A machine-learned model estimated all of the following values to approximate the stated functional; they are not calculations or measurements. Some random noise has been added.

The segregation energy (negative when the best interface site is more stable than a site inside the semiconductor) for Al occupying one Ge site at the interface of La5Si3 (relaxed from COD 1531377) on germanium(100) (remark: an idealized interface), according to ML-r2SCAN meta-GGA, is about -0.73 eV.
Q: What is the ML-HSE06 hybrid DFT E_b (positive if bound) for neutral defects for a substitutional vanadium impurity at the Si site paired with a missing Si atom in β-Si3N4? A: 4.44 eV.
The ML-HSE06 hybrid DFT number for the capture energy (drop in energy on adding one neutral interstitial to the neutral cluster) of the defect in Si made by adding the Ru_i defect to a vacancy decorated with three B on adjacent substitutional sites is 4.2 eV.
When an extra Mn atom between lattice sites added to the vacancy-centred Zn3V cluster in germanium (Ge) (remark: all defects neutral) is treated with ML-HSE06 hybrid DFT, the binding energy of the added interstitial is 1.9 eV.
